Surrogate-model predictions

[surrogate HSE06 hybrid DFT] zinc-blende SiGe in F-43m, Au on Ge's site next to interstitial N, an ordered alloy: E_b for (Au_{Ge}–N_{i})⁻ formed from Au_{Ge}⁻ + N_{i}⁰ (positive if bound) = 1.01 eV
[estimated HSE06 hybrid DFT] 4H-silicon carbide in P6_3mc, Ti substituting for Si neighboring N substituting for Si (remark: shallow levels aren't counted): ε(0/+) − E_v = 1.83 eV
[ML-estimated HSE06 hybrid DFT] CuAu-I ordered InGaAs2 in P-4m2, La on Ga's site next to a vacancy of Ga, an ordered alloy: E_b for E_F = E_v + E_g/2 (positive if bound) = 0.53 eV
[ML-estimated HSE06 hybrid DFT] ordered Hf0.5Zr0.5O2 in Pc, interstitial Cr neighboring Sc substituting for Hf, an ordered alloy: E_b for (Sc_{Hf}–Cr_{i})⁻ formed from Sc_{Hf}⁻ + Cr_{i}⁰ (positive if bound) = 0.23 eV